# ML estimates for materials that may not exist (not first-principles results)

Compound & Symmetry & Case & Method & Result \\
\hline
Sr3Zn2 intermetallic & P-1, #2 & (0 1 -1) surface & ML-r2SCAN & adsorption energy of H by r2SCAN -0.7 eV \\
francium cesium silver iodide (Fr2CsAg3I6) & Cmcm, #63 & (1 3 0) surface & ML-RPBE & adsorption energy of S by RPBE 0.9 eV \\
bismuth niobate(1 1 2) slab & I4_1/acd, #142 & - & ML-RPBE & adsorption energy of O by RPBE 3.0 eV \\
Mg2H32C17N2O17 & P-1 & (001) surface & ML-r2SCAN & adsorption energy of H by r2SCAN 0.6 eV \\
τ-Ni21B6Sb2(1 0 0) slab & - & - & ML-RPBE & adsorption energy of S by RPBE -2.1 eV \\
Y2BeRe3Ir6 & P4/mmm & (102) surface & ML-RPBE & adsorption energy of Cl by RPBE -1.9 eV \\
radium gallium selenide (RaGaSe2) & P-1, #2 & (2 1 -1) surface & ML-r2SCAN & adsorption energy of CO by r2SCAN -0.3 eV \\
La30Zn5Sb4N6(0 1 3) slab & Imm2, #44 & - & ML-BEEF-vdW, on RPBE's structures & adsorption energy of OH by BEEF-vdW -2.5 eV \\
SnSbSe(1 0 0) slab & C2/m, #12 & - & an ML model of the study of adsorption in HSE06+D4 (starting from r²SCAN+rVV10's structures) & adsorption energy of S by HSE06+D4 0.5 eV \\
Ru5Ni7 & R-3m & (0001) surface & ML-r2SCAN & adsorption energy of NH3 by r2SCAN -1.0 eV \\
silver oxide (Ag7O) & Fm-3m, #225 & (1 1 1) surface & an ML model of the study of adsorption in HSE06+D4 (starting from r²SCAN+rVV10's structures) & adsorption energy of HCOO by HSE06+D4 -1.3 eV \\
NiPd2Pt6 intermetallic & C2/m, #12 & (1 1 1) surface & ML-r2SCAN & adsorption energy of H by r2SCAN -0.6 eV \\
AlPtGa intermetallic & P6_3/mmc, #194 & (0001) surface & an ML model of the study of adsorption in HSE06+D4 (starting from r²SCAN's structures) & adsorption energy of H by HSE06+D4 -0.2 eV \\
LaNiSb3 & Pbcm & (010) surface & ML-r2SCAN & adsorption energy of F by r2SCAN -1.8 eV \\
Ti3Os2C2 & P-4 & (100) surface & ML-r2SCAN & adsorption energy of OH by r2SCAN -2.1 eV \\
scandium indium telluride (ScInTe3) & R3m, #160 & (11-20) surface & ML-RPBE & adsorption energy of COOH by RPBE -0.4 eV \\
ScNi9In4 & P63/mmc & (0001) surface & ML-BEEF-vdW, on RPBE's structures & adsorption energy of CO by BEEF-vdW -1.8 eV \\
titanium tin carbide (Ti3SnC2) & P6_3/mmc, #194 & (10-12) surface & ML-RPBE & adsorption energy of Cl by RPBE -2.5 eV \\
La3Zn4Al4 intermetallic & Immm, #71 & (1 2 1) surface & ML-r2SCAN & adsorption energy of OH by r2SCAN -1.9 eV \\
HfTi4N4 & I4/m & (001) surface & ML-BEEF-vdW, on RPBE's structures & adsorption energy of H by BEEF-vdW -0.5 eV \\
nickel copper gallium phosphide (Ni6Cu3Ga2P) & I4/mmm, #139 & (1 1 6) surface & ML-r2SCAN & adsorption energy of CH3 by r2SCAN 0.4 eV \\
barium strontium arsenide (Ba2SrAs) & R3m, #160 & (10-11) surface & an ML model of the study of adsorption in HSE06+D4 (starting from r²SCAN's structures) & adsorption energy of H by HSE06+D4 -0.7 eV \\
Hf5MnFeCN4(3 1 -3) slab & Cm, #8 & - & ML-RPBE & adsorption energy of CO by RPBE -1.7 eV \\
Sc2SbNb(1 1 0) slab & Ia-3d, #230 & - & ML-RPBE & adsorption energy of OH by RPBE -2.2 eV \\